# Approximate values from a learned model for real and hypothetical materials

Mg3Ca3PdO8 (R-3m, #166) by ML-r²SCAN+U -> DOS effective mass md* of the conduction band 1.5 mₑ
Rb2Cr4O7 (P21/m, #11) by ML-r2SCAN -> DOS effective mass md* of the conduction band 6 mₑ
EuSr2CoH8 (R-3, #148) by ML-r2SCAN -> DOS effective mass md* of the conduction band 1.4 mₑ
Cs2Ni5O10 (C2/m, #12) by ML-r²SCAN+U -> DOS effective mass md* of the conduction band 7 mₑ
Cs5Ag5ZnAs4 (P21/m, #11) by ML-r²SCAN+rVV10 -> DOS effective mass md* of the conduction band 0.6 mₑ
C15H19MoO2S (P-1) by ML-r²SCAN+rVV10 -> DOS effective mass md* of the conduction band 10 mₑ
Fr2Si4Te2As2Ir2O23 (P1) by ML-r2SCAN -> DOS effective mass md* of the conduction band 4 mₑ
Ba5Si2O10 (C2221, #20) by ML-r2SCAN -> DOS effective mass md* of the conduction band 4 mₑ
C8H8SrNO9 (P-1) by ML-r²SCAN+rVV10 -> DOS effective mass md* of the conduction band 9 mₑ
CsKZrO3 (C2/c) by ML-r2SCAN -> DOS effective mass md* of the conduction band 0.5 mₑ
MgAlTe3 (C2/m, #12) by ML-r²SCAN+rVV10 -> DOS effective mass md* of the conduction band 1.1 mₑ
Au2GaBS4 (P1, #1) by ML-r²SCAN+rVV10 -> DOS effective mass md* of the conduction band 0.5 mₑ
BiTl7Se12 (C2/m, #12) by ML-r²SCAN+rVV10 -> DOS effective mass md* of the conduction band 0.3 mₑ
CsNb2(V3O10)(VO4)2 (P-1, #2) by ML-r2SCAN -> DOS effective mass md* of the conduction band 2.2 mₑ
Na3PtGa3O8 (R-3m, #166) by ML-r2SCAN -> DOS effective mass md* of the conduction band 1.3 mₑ
La4CrNSe6 (P63mc) by ML-r2SCAN -> DOS effective mass md* of the conduction band 5 mₑ